Properties predicted by machine learning for possibly hypothetical materials

ML-r²SCAN run on ScNi4Ge6 (#8) finished: bulk elastic modulus = 128 GPa
ML-r²SCAN run on amorphous La-Ga-O (cation ratio La:Ga = 70:30) (remark: a learned potential made the glass) finished: estimated bandgap energy with band tails included = 3.77 eV
ML-r²SCAN run on Ba2Sr2AgGe3O12 (#85) finished: formation enthalpy = -2.17 eV per atom
ML-r²SCAN run on Ta on amorphous HfSiO4 (remark: a learned potential made the glass) finished: unrelaxed Wad = 2.49 J/m²